Q: What does ML-DFT (r2SCAN) give for Sr3In3Al [C2/m]?
A: The interband ε$_{2}$ averaged over 800–2500 nm is 23.9.

Task: estimate the ML-DFT (r2SCAN) result for MAX-phase V$_{2}$GeC.
Answer: ε″ (interband, 2 eV) 17.9

Task: estimate the ML-r2SCAN+rVV10 result for CoAl(110) on TiO2(110) (brookite structure) (remark: this method failed a lab check).
Answer: contact angle θ 124 degrees

Task: estimate the ML-DFT (r2SCAN) result for Ra2Pb2EuFe3O8 [P21].
Answer: volume dependence of the magnetic moment, ∂ln m/∂ln V 0.11